ML-r2SCAN with HSE06 band edges gives an O vacancy in CoRa5O6 (C2/m) (remark: further charges may be stable) a (+/0) thermodynamic transition level above the valence band edge of 2.78 eV.

ML-r2SCAN+rVV10 gives As22In27Se51 glass (remark: a learned potential made the glass) an energy of formation ΔEf of -0.37 eV atom⁻¹.

ML-HSE06 hybrid DFT predicts that Mo on La's site in LaMo2O6(IO3) (Pbcm) (remark: further charges may be stable) has a (0/−) thermodynamic transition level above the valence band edge of 3.01 eV.

ML-r2SCAN meta-GGA predicts that Sr6MgZrB6O18 (R-3) has an εs of 11.3.

ML-r2SCAN meta-GGA predicts that Mg0.63Al0.25Si0.12O1.245 glass (remark: a learned potential made the glass) has a static dielectric constant ε0 of 8.9.

ML-r2SCAN+U gives CrMnLa2O6 (P-1) a predicted energy gap of 1.15 eV.

ML-r2SCAN+rVV10 predicts that a rhombohedral RbDyS2(10-14)/orthorhombic AlGaN2(100) [wurtzite (11-20)] junction (remark: this method failed a lab check) has a work of separation per unit area of 1.03 J/m^2.

ML-r2SCAN+rVV10 predicts that the (130) face of MgNa2Po2 (Ibam) (from the bulk band edges) has an ionisation energy of 4.47 eV.

ML-r2SCAN meta-GGA predicts that a neutral Si vacancy in Au2ScSi2 (I4/mmm) (silicon chemical potential at its upper limit) has an E_f of 0.42 eV.

ML-r2SCAN meta-GGA predicts that Bi9La2Sr (P4/mmm) has a free-carrier plasma frequency of 5.54 eV.

ML-HSE06 + spin-orbit coupling gives Al0.9375Ga0.0625Sb/In0.8125Al0.1875As on InP(001) (remark: this method failed a lab check) a ΔEc (second layer relative to the first layer) of -0.79 eV.

ML-r2SCAN with HSE06's shift predicts that Hf0.79Mg0.21O1.79 glass (remark: a learned potential made the glass; this method failed a lab check) has a predicted band gap energy by the Tauc method of 5.55 eV.